Estimates for ideal, clean interfaces

| compound | theory | remark | interfacial work of separation [J m-2] |
|---|---|---|---|
| Ag(111) on BN(0001) (layered boron nitride structure) | estimated r2SCAN+rVV10 | this method failed its lab check | 0.45 |
| orthorhombic CaCl2(100)/orthorhombic Sr2Si(010) stack | estimated r2SCAN+rVV10 | - | 0.59 |
| Fm-3m Co2MnAl(110) on Fm-3m BaSe(100) | estimated r2SCAN+rVV10 | this method failed a lab check: work of separation | 0.94 |
| cubic HfN(100)/tetragonal Cu2ZnSnSe4(100) stack | estimated r2SCAN+rVV10 | this method failed a lab check: work of separation | 1.55 |
| cubic Ir3Ge7(100)/TaN(10-10) [P-6m2] stack | estimated r2SCAN+rVV10 | - | 1.8 |
| trigonal CaI2(0001)/cubic Rb2PtCl6(111) stack | estimated r2SCAN+rVV10 | - | 0.16 |
| trigonal Ta2C(0001)/tetragonal NbPd3(112) stack | estimated r2SCAN+rVV10 | - | 4.87 |
| P42/mnm FeF2(001) on R3m Ga3PO7(11-20) | estimated r2SCAN+rVV10 | - | 2.09 |
| hexagonal Cr2AlC(0001)/cubic TiRe(110) stack | estimated r2SCAN+rVV10 | - | 5.99 |
| I-42d MgGeAs2(001) on Pm-3m UO3(100) | estimated r2SCAN+rVV10 | - | 1.51 |
| P63/mmc Tl(10-11) on Fm-3m SrSe(100) | estimated r2SCAN+rVV10 | this method failed a lab check: work of separation | 0.48 |
| P63/mmc Ru(0001) on P6/mmm HfB2(11-20) | estimated r2SCAN+rVV10 | - | 4.89 |
| cubic TmTl(100)/monoclinic MoO2(100) stack | estimated r2SCAN+rVV10 | - | 3.65 |
| hexagonal Ta2GaC(0001)/hexagonal Ta2AlC(0001) stack | estimated r2SCAN+rVV10 | - | 6.8 |
| I-42m Ag2BaGeS4(001) on P2/c MgWO4(010) | estimated r2SCAN+rVV10 | - | 0.5 |
| C2/m Pt3Si(110) on P42/mnm SnO2(101) | estimated r2SCAN+rVV10 | this method failed a lab check: work of separation | 2.38 |